Surrogate-model predictions for known or invented materials (not calculations):

compound & symmetry & system & method & remark & result \\
\hline
orthorhombic Sr6Ca3O2F14 & P212121 & T = 300 K & ML-r2SCAN & - & isotopically pure lattice thermal conductivity 1.75 W/(m K) \\
Pnma Co2Si(001) on Pnma LaAsTe(001) & - & - & ML-r²SCAN+rVV10 & this method failed a lab check & work of separation 1.90 J/m² \\
Fm-3m TiN(100) on Pnnm PtO2(110) & - & - & ML-r²SCAN+rVV10 with HSE06 band edges & this method failed a lab check & electron barrier 1.03 eV \\
GaAs0.9375P0.0625/In0.25Ga0.75As0.9375P0.0625 heterojunction on GaAs(001) & - & - & ML-HSE06 + spin-orbit coupling & this method failed a lab check & electron barrier from the first layer into the second -0.24 eV \\
orthorhombic Mg2Pd3Ga & Cmmm & - & ML-r2SCAN & - & bulk modulus 120 GPa \\
amorphous Si75Al25 oxynitride with 38% N & - & - & an ML model of a learned potential & - & density 2.70 g/cm³ \\
TiPt8 on Ge(110) & - & - & ML-r²SCAN with HSE06 band edges & this method failed a lab check & electron barrier 0.63 eV \\
amorphous Al37P30Pb19In14 oxide & - & - & ML-r²SCAN+rVV10 & a learned potential made the glass & Young's modulus 62 GPa \\
(111) orthorhombic molybdenum monoboride surface & Cmcm & - & ML-r2SCAN & - & adsorption energy of O by r2SCAN -1.04 eV \\
KTa0.5Nb0.5O3/NaSbO3 heterojunction on NdGaO3(001) & - & - & an ML model of a dielectric-dependent hybrid + spin-orbit coupling & this method failed a lab check & hole barrier from the first layer into the second 0.76 eV \\
triclinic Ga3H10C16N10 & P-1 & - & ML-r²SCAN+rVV10 & - & predicted band gap 1.85 eV \\
(11-1) monoclinic Mn2PdBi2 surface & C2/m & - & ML-r2SCAN & - & adsorption energy of H by r2SCAN 0.13 eV \\
AgMg(110) on RhSi(001) (FeSi structure) & - & - & ML-r²SCAN+rVV10 & this method failed a lab check & work of separation 2.22 J/m² \\
GdRh2B2Si & R3 & - & ML-r2SCAN & - & bulk modulus 188 GPa \\
Ba4Sm2Te2S5 & P4/mbm & Te vacancy & ML-DD-RSH-CAM & further charges may be stable; 4f levels left out & transition level above valence band (0/-1) 2.65 eV \\
solid solution of chromium in molybdenum at a temperature of 500 K & - & - & ML-r2SCAN & - & free energy of segregation to grain boundaries -0.43 eV \\